None of the values below was calculated or measured; each is a machine-learned estimate of what the named method would yield. Some random noise has been added.

Note that the estimated HSE06 interstitial-to-cluster binding energy for interstitial Ru added to a dopant-vacancy complex of composition SV in Si (Fd-3m) (remark: all defects neutral) is 3.6 eV.
Next is a dopant-vacancy complex of composition Zn2V in Si (Fd-3m) after capturing Pt at an interstitial site, where estimated HSE06 puts the incremental binding energy (separate cluster and interstitial minus the combined complex, all neutral) at 3.4 eV.
Estimated HSE06 predicts the total binding energy (neutral cluster relative to all its separate neutral parts, positive if bound) for a dopant-vacancy complex of composition GaMg3V in silicon to be 6.52 eV.
The estimated HSE06 data give the stepwise interstitial binding energy for Ge (Fd-3m) containing an extra Ru atom between lattice sites attached to a single Sb4V defect (remark: all defects neutral) as 1.8 eV.
The estimated HSE06 functional places the neutral-state binding energy for a pair of adjacent defects in germanium comprising Ti substituting for Ge and Cr at an interstitial site at 1.6 eV.
According to estimated HSE06, the complex binding energy (sum of the two neutral formation energies minus that of the neutral pair) for SiGe (F-43m) containing In on the Si sublattice and the Cd-on-Ge substitution as nearest neighbours equals 1.04 eV.
What does estimated HSE06 give for the cluster binding energy (isolated neutral vacancy and dopants minus the neutral cluster) of the dopant-decorated vacancy MgP2V in silicon? 5.7 eV.
Estimated HSE06 puts the neutral-pair binding energy for the Fe_i defect adjacent to substitutional Te in silicon at about 0.3 eV.
Modelling the vacancy-centred TeN3V cluster in silicon with estimated HSE06, one finds that the total binding energy (energy released on assembling the neutral cluster from isolated neutral defects) is 10.8 eV.
For the total neutral-cluster binding energy of the TeBe2V complex in silicon, estimated HSE06 yields 6.46 eV.
For reference, the estimated HSE06 pair dissociation energy (energy needed to split the neutral pair into isolated neutral defects) for substitutional Na and a substitutional Ti atom on neighbouring sites in Ge is 2.22 eV.
With exchange and correlation described by estimated HSE06, the binding energy for In on the Si sublattice as a nearest neighbour of an interstitial W atom in SiGe, ordered as zinc blende (the real alloy is random) (remark: all defects neutral) is 1.4 eV.
Using estimated HSE06, we find that the association energy (energy released on pairing, with all species neutral) for an extra Zr atom between lattice sites and the Ta interstitial on neighbouring sites in Ge (Fd-3m) is 1.5 eV.
Our estimated HSE06 estimate of the pair binding energy for a single Zn interstitial next to an interstitial Zn atom in SiGe, ordered as zinc blende (the real alloy is random) (remark: all defects neutral) is 1.05 eV.
